Calculated results with some random noise added

Crystal & Symmetry & Case & Method & Remark & Result \\
\hline
gallium(III) antimonide & - & migration of the fluorine interstitial, 1- charge state & approximate r²SCAN & - & migration barrier (in all three dimensions) 0.47 eV \\
aluminum(III) oxide & C2/m, No. 12 & migration of the sodium interstitial, θ-phase, 1+ charge state & approximate HSE & - & migration barrier (along [0 1 0]) 0.06 eV \\
YF3 & Pnma & Cu migration by the interstitial mechanism, orthorhombic, charge +1 & approximate r²SCAN & - & migration barrier (along [0 1 0]) 0.62 eV \\
NiSi & Pnma & N migration by the interstitial mechanism, orthorhombic & approximate r²SCAN & - & migration barrier (along [1 0 0]) 1.14 eV \\
gallium sesquioxide & C2/m, No. 12 & migration of the germanium interstitial, β-phase, 4+ charge state & approximate HSE & In r2SCAN a form with the displaced host atom further from the guest, or the host further rearranged, lies up to 0.1 eV below the lowest compact form & migration barrier (along [0 0 1]) 1.28 eV \\
ZrO2 & P21/c & Sb migration by the interstitial mechanism, monoclinic, charge -1 & approximate r²SCAN & - & migration barrier (within the (1 0 0) plane) 0.97 eV \\
zirconium(IV) silicate & I4$_{1}$/amd, No. 141 & migration of the titanium interstitial, zircon-type, 4+ charge state & approximate HSE & In r2SCAN a form with the displaced host atom further from the guest, or the host further rearranged, lies up to 0.6 eV below the lowest compact form & migration barrier (along [0 0 1]) 0.73 eV \\
ZnO & P63mc & Zr migration by the interstitial mechanism, wurtzite, charge +4 & approximate HSE & In r2SCAN another form that isn't compact lies up to 0.4 eV below the one that the barrier counts from & migration barrier (within the (0 0 1) plane) 1.78 eV \\